Approximate values from a learned model for materials that may not exist (not first-principles results):

According to ML-r2SCAN, a neutral Zn vacancy in Zn11In7Pt4Au6 (Im-3m) (Zn-rich) has a formation energy of 0.63 eV.
According to ML-r2SCAN, neutral Vac_B in orthorhombic Mn2B (No. 70) (B-rich) has a formation energy of 2.00 eV.
According to ML-r2SCAN, neutral Vac_O in orthorhombic CaWO3 (No. 62) (O-rich) has a formation energy of 5.49 eV.
According to ML-r2SCAN, neutral Vac_Ca in trigonal CaP2Ge2 (No. 164) (Ca-rich) has a formation energy of 3.23 eV.
According to ML-r2SCAN+rVV10, a neutral Ge vacancy in GeSe2 (P21/c) (Ge-rich) has a formation energy of 1.97 eV.
According to ML-r2SCAN, neutral Vac_Hf in cubic Rh2HfSn (No. 225) (Hf-rich) has a formation energy of 1.96 eV.
According to ML-r2SCAN, neutral Vac_Fe in cubic ScFe3 (No. 221) (Fe-rich) has a formation energy of 1.17 eV.
At the ML-r2SCAN level, a neutral O vacancy in Ba2RhHfO6 (Fm-3m) (O-rich) shows a formation energy of 3.44 eV.